According to ML-r2SCAN+rVV10, AgAuGa2Te4 [I-4] has an elastic constant (C44) of 24.8 GPa.
According to ML-r2SCAN+U, BaBiCoFeO$_{6}$ [Pc, no. 7] has an elastic constant (C44) of 54.2 GPa.
According to ML-r2SCAN meta-GGA, Al$_{3}$In$_{2}$Ge$_{25}$As$_{3}$P$_{2}$ [Cmmm, no. 65] has an elastic constant (C44) of 40.1 GPa.
According to ML-r2SCAN meta-GGA, AgHg2GaS4 [I-42m] has an elastic constant (C44) of 21.4 GPa.
According to ML-r2SCAN meta-GGA, Ti$_{5}$ZnAl$_{2}$ [I4/mmm, no. 139] has an elastic constant (C44) of 102.2 GPa.
According to ML-r2SCAN+U, TlGa$_{2}$Ni$_{12}$O$_{24}$ [I4/mmm, no. 139] has an elastic constant (C44) of 70.7 GPa.
According to ML-r2SCAN+rVV10, Ge$_{2}$SbTe$_{2}$ [P6$_{3}$/mmc, no. 194] has an elastic constant (C44) of 10.8 GPa.
At the ML-r2SCAN meta-GGA level, MnPt$_{3}$Te$_{8}$ [R$\bar{3}$m, no. 166] shows an elastic constant (C44) of 10.0 GPa.
According to ML-r2SCAN+U, Al2LaWO6 [C2/m] has an elastic constant (C44) of 71.6 GPa.
At the ML-r2SCAN+rVV10 level, La5RhS4 [I4/m] shows an elastic constant (C44) of 26.0 GPa.
According to ML-r2SCAN meta-GGA, RbMg$_{9}$H$_{14}$ [P$\bar{1}$, no. 2] has an elastic constant (C44) of 19.5 GPa.
At the ML-r2SCAN+U+rVV10 level, MnSn$_{2}$(BO$_{3}$)$_{2}$ [C2/m, no. 12] shows an elastic constant (C44) of 15.5 GPa.
According to ML-r2SCAN meta-GGA, Sr$_{3}$Mg$_{2}$Ga$_{4}$ [P3, no. 143] has an elastic constant (C44) of 28.7 GPa.
According to ML-r2SCAN meta-GGA, Ba$_{9}$Ga$_{4}$H [I4/m, no. 87] has an elastic constant (C44) of 9.4 GPa.
According to ML-r2SCAN meta-GGA, HfMnAs$_{2}$ [P$\bar{3}$m1, no. 164] has an elastic constant (C44) of 82.3 GPa.
At the ML-r2SCAN meta-GGA level, Sr$_{5}$Zn$_{2}$Ga$_{8}$Se$_{3}$S$_{16}$ [P$\bar{4}$m2, no. 115] shows an elastic constant (C44) of 23.4 GPa.
According to ML-r2SCAN meta-GGA, LaCaPt2 [P4/mmm] has an elastic constant (C44) of 24.4 GPa.
According to ML-r2SCAN+rVV10, PtIn$_{5}$Se$_{8}$ [P2/c, no. 13] has an elastic constant (C44) of 18.4 GPa.
At the ML-r2SCAN+rVV10 level, Ag$_{2}$Sc$_{2}$Te$_{3}$S [C2, no. 5] shows an elastic constant (C44) of 17.7 GPa.
According to ML-r2SCAN+rVV10, C8H4N8 [P21] has an elastic constant (C44) of 8.1 GPa.
According to ML-r2SCAN meta-GGA, CaMg$_{31}$O$_{32}$ [Pm$\bar{3}$m, no. 221] has an elastic constant (C44) of 157.4 GPa.
According to ML-r2SCAN meta-GGA, Ta$_{2}$Cr$_{3}$Ir [R$\bar{3}$m, no. 166] has an elastic constant (C44) of 103.1 GPa.
According to ML-r2SCAN meta-GGA, Ca$_{6}$PtP [Amm2, no. 38] has an elastic constant (C44) of 15.7 GPa.
At the ML-r2SCAN meta-GGA level, Ta$_{2}$V$_{2}$NiRuC$_{2}$ [I4/mmm, no. 139] shows an elastic constant (C44) of 127.9 GPa.